Machine-learning estimates for known or invented materials (not first-principles results).

We ran ML-r2SCAN on Ag2Pt3AuSe12 (Pmn21) and found that its σ_abs/V for a small spherical nanoparticle in water at λ = 700–1350 nm is 3.8 μm²/μm³.